Estimates, from a fitted model

For each compound: ML-estimated elastic constant C11 [GPa]; ML-estimated highest zone-centre phonon frequency [cm-1]; ML-estimated volume modulus [GPa]; ML-estimated total thermal conductivity [W m⁻¹ K⁻¹]; ML-estimated enthalpy of formation [eV/atom]
RbCdI₃, 25 150 14.9 0.372 -1.13
MnRhBi, 130 200 95 11.9 -0.23
Tb₀.₉Y₀.₁, 67 130 39.3 6.9 -0.08
Fe0.53Ni0.47, 240 280 168 135 -0.05
Ce(BV)₂, 270 660 145 22.5 -0.53
S₀.₉₅O₀.₀₅, 15 740 9.3 1.73 -0.07
tin tetrachloride, 16 400 8.1 1.25 -1.07
Cu0.96Cr0.04, 170 270 141 115 0.03
DyClO₃, 90 910 54 1.97 -1.66
cobalt monocarbide, 380 840 267 14.6 0.11
ScCr₄Al₈, 220 390 112 7.4 -0.26
H₀.₅Au₀.₅, 90 970 59 10.5 0.23
Sb₇Rh₃, 200 240 120 6.9 -0.39
ZrAu, 190 180 141 36.9 -0.59
V₀.₄₂Mo₀.₅₈, 380 300 226 91 -0.11
Ta₂Ga₂H₂O₉, 260 1800 148 2.75 -2.41
Sr3RuO5, 180 650 123 2.52 -2.56
O13P, 22 1700 10.0 1.93 -0.23
Zn₃CoSb₂O₉, 250 750 173 4.03 -1.70
LaNi₄Sb₁₂, 160 230 86 10.8 -0.32
cubic cesium hexabromoselenate (Fm3̄m), 19 220 14.0 0.500 -1.08
V₃CrO₉, 120 980 53 2.94 -2.34
Gd₆TeO₁₂, 240 700 154 2.28 -3.37